Machine-learning estimates, not calculations

α-quartz SiO2, diffusing Fe interstitials, q = +3 by ML-estimated HSE06 -> hopping barrier for long-range diffusion 0.23 eV
baddeleyite (ZrO2), complex of interstitial iron and a Li_i interstitial by ML-HSE06 (remark: shallow levels aren't counted) -> transition level above valence band (+1/-1) 4.88 eV
monoclinic HfO2 (P21/c), W-on-Hf substitution with interstitial Cu as its nearest neighbour by ML-estimated HSE06 -> binding energy (positive if they attract) (between neutral defects) 0.96 eV
4H-SiC, K_i defect in the first coordination shell of one Ge atom in place of a host Si atom by surrogate HSE06 -> charge-neutral pair binding energy 0.07 eV
hafnon (HfSiO4), Re substituting for Hf as a nearest neighbour of C at a site normally held by Si by ML-HSE06 -> binding energy (attraction positive) for C_Si(0) + Re_Hf(0) → C_Si–Re_Hf(0) 0.35 eV
BN (F-43m), complex of Y occupying one B site and substitutional Ca on the B site at nearest-neighbour separation by surrogate HSE06 (remark: shallow levels aren't counted) -> transition level for +1/0 relative to the VBM 1 eV
alpha-GaN, Sn_Ga-K_i complex by ML-HSE06 -> Fermi-level-dependent binding energy at mid-gap -0.45 eV
c-In2O3, O substituting for In next to Cu at a site normally held by In by ML-HSE06 (remark: shallow levels aren't counted) -> ε(0/-1) referenced to the valence band edge 1.74 eV
β-Ga2O3, interstitial fluorine beside a vacant gallium site by estimated HSE06 -> complex binding energy for total charge -4 -0.46 eV
zinc-blende GaAs (F-43m), O_As-N_i complex by ML-predicted HSE06 -> binding energy at E_F = the conduction band's bottom 0.99 eV
Ge (Fd-3m), P_Ge bound to a nearest-neighbour Ge vacancy with charge 0, diamond-cubic by ML-HSE06 -> activation energy for migration 1.33 eV
ZrN (Fm-3m), Cr on Zr moving with a neighbouring V_Zr, rock-salt by ML-predicted r2SCAN -> activation energy for migration 3.73 eV
hexagonal La2O3 (P-3m1), C_La substitutional defect paired with Ag substituting for La at nearest-neighbour distance by estimated HSE06 -> binding energy (positive if they attract) (Ag_La(0) + C_La(+2) → Ag_La–C_La(+2)) 0.91 eV
α-Al2O3, Sn_Al substitutional defect next to substitutional Se on the O site by ML-estimated HSE06 (remark: shallow levels aren't counted) -> transition level above valence band (+2/+1) 1.25 eV
In0.5Ga0.5As, with In and Ga in alternate (001) planes (the real alloy is mostly random), Pt_i [+1] by surrogate r2SCAN -> kinetic barrier to long-range diffusion 0.44 eV
rock-salt MgO, Ni at an interstitial site with one Cu atom in place of a host Mg atom as its nearest neighbour by estimated HSE06 (remark: shallow levels aren't counted) -> +1/0 thermodynamic level (from VBM) 3.18 eV
garnet Y3Al5O12, interstitial S atom in charge state +2 by ML-predicted HSE06 -> kinetic barrier to long-range diffusion 1.29 eV
Hf0.5Zr0.5O2 in hafnia's polar orthorhombic form, with Hf and Zr in alternate (001) planes, Zn substituting for Zr paired with an O vacancy by estimated HSE06 -> fixed-charge binding energy for Zn_Zr(0) + v_O(+2) → Zn_Zr–v_O(+2) 1.36 eV
ZnSe (F-43m), Mn_Zn–V_Zn pair in the -3 charge state, zinc-blende by ML-r2SCAN -> migration barrier 1.39 eV
C (Fd-3m), P on C's site next to Ti on C's site by ML-estimated HSE06 -> binding energy (attraction positive) for P_C(+1) + Ti_C(0) → P_C–Ti_C(+1) -1.26 eV
wurtzite AlN, complex of substitutional arsenic on the nitrogen sublattice and bromine at a nitrogen site by ML-predicted HSE06 -> binding energy associated with As_N(0) + Br_N(0) → As_N–Br_N(0) 0.27 eV
fluorite CeO2, Ag_Ce-La_Ce complex by ML-predicted HSE06 -> neutral complex dissociation energy 0.98 eV
rutile TiO2, As_O–V_O pair, q = +1 by ML-r2SCAN -> diffusion barrier 1.8 eV
tetragonal SnO, nearest-neighbour pair of interstitial Mn and C on the O sublattice by estimated HSE06 -> fixed-charge binding energy for C_O(0) + Mn_i(+1) → C_O–Mn_i(+1) 0.88 eV
bulk 2H-WS2, Te occupying one S site adjacent to Sc occupying one W site by ML-estimated HSE06 -> defect-pair binding energy for Sc_W(-2) + Te_S(0) → Sc_W–Te_S(-2) 0.07 eV
silicon, Ag_Si with a neighbouring V_Si with charge 0 by estimated HSE06 -> migration enthalpy 1.4 eV
CaF2 (Fm-3m), Mn at an interstitial site with F at an interstitial site as its nearest neighbour by ML-predicted HSE06 (remark: shallow levels aren't counted) -> transition level above valence band (+1/0) 4.9 eV
cubic GaP, extra Cu atom between lattice sites with Al on the Ga sublattice as its nearest neighbour by ML-predicted HSE06 -> neutral binding energy 0.1 eV
wurtzite ZnO (P63mc), interstitial C next to interstitial Co by estimated HSE06 (remark: shallow levels aren't counted) -> +2/+1 level, VBM-referenced 1.32 eV
rutile GeO2, complex of In substituting for Ge and interstitial Cl at nearest-neighbour separation by surrogate HSE06 -> binding energy with the Fermi level at the conduction band's bottom 0.14 eV
bixbyite Sc2O3, F on the O site paired with a O vacancy in the +3 charge state by surrogate r2SCAN -> long-range migration barrier 1.15 eV
InGaZnO4 (P2/m), first-neighbour pair formed by Ge substituting for Zn and a vacant Ga site, an ordered alloy by ML-HSE06 -> binding energy (positive if they attract) (between neutral defects) 4.42 eV